Estimates, from a fitted model

Columns: ML-estimated hardness [GPa]; ML-estimated volume per atom [Å³]; ML-estimated thermal conductivity [W/(cm K)]; ML-estimated Debye characteristic temperature [K]
Cr$_{0.2}$Ta$_{0.8}$C$_{0.94}$, 24.9 10.7 0.211 560
La$_{1.9}$Ho$_{1.1}$NbO$_7$, 7.0 14.3 0.0090 420
TmC2O2, 4.90 12.4 0.063 340
orthorhombic Sr$_{0.75}$Mg$_{0.25}$NiGe [Pnma], 4.61 20 0.109 280
Cu8Al24MnY3, 7.7 16.0 0.319 470
cubic ScNiCoGa [Fm-3m], 5.9 13.6 0.300 400